Approximate values from a learned model for possibly hypothetical materials (not calculations):

(100)-oriented Nb4MnSi surface (P4/mcc) | ML-r²SCAN | workfunction: 4.10 eV
CsRbInBi2 (Pnma) | ML-r2SCAN+rVV10 | predicted electronic band gap: 0.33 eV
amorphous B80La20 oxide | ML-r2SCAN with HSE06's shift (remark: a learned potential made the glass; this method failed a lab check) | predicted band gap energy by the Tauc method: 6.76 eV
amorphous Si21.7In7.1B6.8O64.3 | ML-r2SCAN+rVV10 (remark: a learned potential made the glass) | elastic modulus: 58 GPa
junction between GaAs0.0625Sb0.9375 and In0.875Al0.125As, (110) orientation, at the in-plane lattice constant of GaAs0.375Sb0.625 | ML-HSE06 + SOC (remark: this method failed a lab check) | conduction band offset Ec(second layer) − Ec(first layer): -0.68 eV
amorphous Zr2Nb2O9 on 4H-SiC | ML-r2SCAN with hybrid band edges (remark: a learned potential made the glass; this method failed a lab check) | conduction-edge offset (insulator relative to the semiconductor): -0.13 eV
junction between Hg0.125Mg0.875Se and In0.4375Al0.5625As, (110) orientation, at the in-plane lattice constant of Ge | ML-HSE06 + SOC (remark: this method failed a lab check) | valence band offset Ev(first layer) − Ev(second layer): -1.25 eV
Na5Nb3B2P2O18 (P-43m) | ML-r²SCAN | conduction-band effective mass: 4.1 m_e
HfGe2/In2AsP (110) interface | ML-r²SCAN | energy per unit interface area: 0.40 J/m²
SrZnCo4O12 (P-62c), oxygen interstitial (O(i)) | ML-HSE06 (remark: further charges may be stable) | (+1/0) CTL above the VBM: 1.08 eV
RaSrBr4 (R-3m) | ML-r2SCAN+rVV10 | E_form: -2.45 eV per atom
Ba6InSn2 (Cmme), (010) surface | ML-r²SCAN | H adsorption energy (r2SCAN): -0.55 eV
Al3Se9Br8Cl4 (Cc) | ML-r2SCAN+rVV10 | shear modulus: 4.82 GPa
La3Au2O (C2/c) | ML-r²SCAN | predicted electronic band gap: 0.00 eV
Ta8SbSe (P42/mmc) | ML-r²SCAN | shear modulus: 63 GPa
film of Al (111) on Sr2NBr (10-14) | ML-r2SCAN+rVV10 with HSE06 band edges (remark: this method failed a lab check) | φBn: 1.12 eV
Ti4TaNbSc2 (Amm2) | ML-r²SCAN | bulk elastic modulus: 104 GPa
(001)-oriented SrAc2C2 surface (P4/mbm) | ML-PBEsol | workfunction: 2.43 eV
Mn3Pt on amorphous HfO2 | ML-r²SCAN (remark: a learned potential made the glass) | unrelaxed work of separation: 2.38 J/m²
Hf6GaN4 (Cmcm), Ga and Hf on each other's sites, charge: 0 | ML-r²SCAN | close anti-site pair energy: 4.41 eV
Fe3SeO4 (P21/m) | ML-r2SCAN+U | bulk elastic modulus: 87 GPa
junction between In0.125Ga0.875As0.625P0.375 and In0.25Al0.75As, (001) orientation, at the in-plane lattice constant of InP | ML-HSE06 + SOC (remark: this method failed a lab check) | valence band offset Ev(first layer) − Ev(second layer): 0.39 eV
YMgAgGa (F-43m) | ML-r²SCAN | unscreened plasma frequency: 5.40 eV
MgWO4 (C2/m), at a temperature of 300 K | ML-r²SCAN | kL (no isotope scattering): 2.89 W/m·K